Estimated by a model fitted to DFT

rock-salt MgO, Br_O-Zn_Mg pair; ML-estimated HSE06; binding energy (attraction positive) for Br_O(+1) + Zn_Mg(-1) → Br_O–Zn_Mg(0): 1.31 eV